At the ML-GW (G0W0@r²SCAN) level, NiAuS₂ [#166] shows an estimated band gap of 0.5 eV.
According to ML-HSE06 hybrid DFT, CdBa₂O₃ [#164] has an estimated band gap of 3.2 eV.
According to ML-HSE06 hybrid DFT, TlRb₃I₄ [#229] has an estimated band gap of 3.8 eV.
According to ML-HSE06 hybrid DFT, FeN₂H₄AsO₄ [#2] has an estimated band gap of 3.9 eV.